ML-DFT (r2SCAN) predicts that Zn<sub>3</sub>HfS<sub>6</sub> (space group Cmc2<sub>1</sub>) (remark: without LO-TO splitting) has a highest optical phonon frequency at Γ of 422 cm-1.
ML-DFT (r2SCAN) predicts that RaCe<sub>2</sub>O<sub>4</sub> (space group Pnma) (remark: without LO-TO splitting) has a highest optical phonon frequency at Γ of 518 cm-1.
ML-DFT (r2SCAN) predicts that Ga2ZrO5 (space group Cmcm) (remark: without LO-TO splitting) has a highest optical phonon frequency at Γ of 805 cm-1.
ML-r2SCANh predicts that GaAl<sub>3</sub>N<sub>4</sub> (space group Cm) (remark: without LO-TO splitting) has a highest optical phonon frequency at Γ of 765 cm-1.
ML-r2SCAN+rVV10 predicts that GaLuO3 (space group Pna21) (remark: without LO-TO splitting) has a highest optical phonon frequency at Γ of 742 cm-1.
ML-r2SCAN+U+rVV10 gives WCl<sub>4</sub> (tungsten tetrachloride) (space group P-1) (remark: without LO-TO splitting) a highest optical phonon frequency at Γ of 369 cm-1.
ML-r2SCAN+U predicts that LiFe<sub>21</sub>O<sub>32</sub> (space group C2) (remark: without LO-TO splitting) has a highest optical phonon frequency at Γ of 705 cm-1.
ML-r2SCAN+rVV10 predicts that Nb5S8 (space group P312) (remark: without LO-TO splitting) has a highest optical phonon frequency at Γ of 412 cm-1.
ML-DFT (r2SCAN) gives NbAsO<sub>4</sub> (space group Pnma) (remark: without LO-TO splitting) a highest optical phonon frequency at Γ of 948 cm-1.
ML-DFT (r2SCAN) predicts that Sr14Ac7Cd6TcO36 (space group I4/m) (remark: without LO-TO splitting) has a highest optical phonon frequency at Γ of 602 cm-1.
ML-DFT (r2SCAN) gives MgCd<sub>2</sub>(PO<sub>4</sub>)<sub>2</sub> (space group C2/m) (remark: without LO-TO splitting) a highest optical phonon frequency at Γ of 1119 cm-1.
ML-DFT (r2SCAN) predicts that Zn2Ge3O8 (space group C2/m) (remark: without LO-TO splitting) has a highest optical phonon frequency at Γ of 742 cm-1.